Rough figures, taken from calculations and perturbed at random

| compound | space group | case | method | remark | result |
|---|---|---|---|---|---|
| 4H-carborundum | P63mc, No. 186 | vacancy-assisted diffusion of substitutional As on Si sites, q = -2, unpaired electrons: 1 | approximate r²SCAN | - | migration barrier (within the (0 0 1) plane) 2.79 eV |
| zinc-blende ZnSe | F-43m, No. 216 | migration of the Ru interstitial, q = +2 | approximate HSE06 | The program warned of excitonic_instability at the lowest form or on the highest hop, so an electronic state may not be the lowest; At the highest saddle the closed shell isn't the lowest electronic state; If the spin changes on the way, to 2 unpaired electrons, the barrier in r2SCAN in the smaller cell could be as low as 1.50 eV; If the spin changes on the way, to 4 unpaired electrons, the barrier in r2SCAN could be as low as 1.34 eV | migration barrier (in all three dimensions) 2.32 eV |
| zinc-blende indium monophosphide | F-43m, No. 216 | migration of the vanadium interstitial, q = +2, unpaired electrons: 3 | approximate HSE06 | - | migration barrier (in all three dimensions) 1.22 eV |
| α-quartz germanium(IV) oxide | P3121, No. 152 | migration of the S interstitial, q = 0 | approximate HSE06 | - | migration barrier (along [0 0 1]) 1.28 eV |